Calculated results with some random noise added

When a pair made of N at the O position and a H interstitial in hafnon (hafnium(IV) silicate) is calculated with approximate HSE06 (remark: N_O–H_i(-2) is lower with its parts further apart), the (0/-2) transition level above the valence band is 6.46 eV.

When Fe on Ga's site next to interstitial Ga in wurtzite GaN [P63mc] is calculated with approximate HSE06 (remark: Fe_Ga–Ga_i(+2) has rearranged away from the named sites; Fe_Ga–Ga_i(+1) has rearranged away from the named sites), the (+2/+1) double donor level above the valence band is 2 eV.

We ran approximate HSE06 on a pair made of Al at the Sc position and N at the O position in bixbyite scandium sesquioxide (remark: the host may rearrange around Al_Sc–N_O(+3)) and found that its (+4/+3) transition level above the valence band is 1.38 eV.

When a pair made of S at the N position and Zr at the Al position in aluminium nitride is calculated with approximate HSE06, the (0/-1) acceptor level above the valence band is 5.42 eV.

When Ta on Hf's site in HfO2 [Pca21] is calculated with approximate HSE06, the (0/-1) acceptor level above the valence band is 5.35 eV.

We ran approximate HSE06 on a pair made of C at the Al position and Cl at the O position in alpha-aluminum(III) oxide [R-3c, rhombohedral] (remark: C_Al–Cl_O(-2) can rearrange into a lower defect; C_Al–Cl_O(-2) has rearranged away from the named sites; C_Al–Cl_O can rearrange into a lower defect) and found that its (0/-2) transition level above the valence band is 5.33 eV.

We ran approximate HSE06 on a pair made of Al at the Ti position and Na at the Sr position in antiferrodistortive strontium titanium trioxide (remark: sensitive to the host's soft mode; the perfect host can distort, which the reference lacks; the host may rearrange around Al_Ti–Na_Sr(0)) and found that its (0/-2) transition level above the valence band is 0.86 eV.

We ran approximate HSE06 on Ta on Hf's site in HfZrO4 [Pc] (an ordered alloy) (remark: some electrons of Ta_Hf(-3) may be the host's own) and found that its (-1/-3) transition level above the valence band is 5.37 eV.

When a pair made of Zn at the In position and an In-site vacancy in cubic diindium trioxide is calculated with approximate HSE06 (remark: the host may rearrange around Zn_In–v_In(0)), the (0/-1) acceptor level above the valence band is 1.44 eV.

When a pair made of N at the O position and an O-site vacancy in rhombohedral perovskite lanthanum aluminium oxide is calculated with approximate HSE06, the (+1/0) donor level above the valence band is 4.15 eV.

We ran approximate HSE06 on Mg on Zr's site next to Si on Zr's site in monoclinic ZrO2 [P21/c] (remark: the host may rearrange around Mg_Zr–Si_Zr(0)) and found that its (0/-2) transition level above the valence band is 1.31 eV.

We ran approximate HSE06 on Mg at the Cu position in cuprite (red copper oxide) (remark: the host may rearrange around Mg_Cu(-1)) and found that its (0/-1) acceptor level above the valence band is 1.84 eV.

We ran approximate HSE06 on a pair made of F at the O position and a Ti-site vacancy in rutile titanium(IV) oxide (remark: sensitive to the host's soft mode; the host may rearrange around F_O–v_Ti(+1); F_O–v_Ti can rearrange into a lower defect) and found that its (+1/-3) transition level above the valence band is 1.04 eV.

When a pair made of a N antisite on the B site and a B-site vacancy in h-boron nitride is calculated with approximate HSE06 (remark: N_B–v_B(+3) can rearrange into a lower defect; a lower state of N_B–v_B(+3) may be missing; N_B–v_B(+3) may not be converged; N_B–v_B(+2) may not be converged), the (+3/+2) triple donor level above the valence band is 0.08 eV.

When a pair made of O at the S position and a W-site vacancy in 2H-tungsten(IV) sulfide is calculated with approximate HSE06, the (-1/-2) double acceptor level above the valence band is 1.44 eV.

We ran approximate HSE06 on Au on Si's site next to C on Si's site in diamond cubic Si [Fd-3m] and found that its (0/-1) acceptor level above the valence band is 0.74 eV.

We ran approximate HSE06 on a pair made of B at the Si position and P at the Si position in α-quartz silicon(IV) oxide and found that its (+1/0) donor level above the valence band is 0.16 eV.

We ran approximate HSE06 on a pair made of Ga at the Si position and Ga at the Si position in 4H-carborundum and found that its (-1/-2) double acceptor level above the valence band is 0.82 eV.

When a pair made of a Si-site vacancy and a H interstitial in zircon (ZrSiO4) is calculated with approximate HSE06 (remark: the host may rearrange around v_Si–H_i(+1); the host may rearrange around v_Si–H_i(0)), the (+1/0) donor level above the valence band is 1.99 eV.